Machine-learning estimates, not calculations

formula  theory  remark  W_sep [J/m^2]
Hf(0001) on Ni2B(112) (CuAl2 structure)  surrogate r2SCAN+rVV10  this method has passed no lab check, and failed one on pairs that react  5
film of P63mc ZnS (0001)A on P-3m1 Nd2O3 (0001)  surrogate r2SCAN+rVV10  -  1
film of P4/nmm InBi (001) on Cmcm FeAl6 (111)  surrogate r2SCAN+rVV10  -  0.9
film of P213 PtAl (100) on Pm-3m TmAu (100)  surrogate r2SCAN+rVV10  -  3.4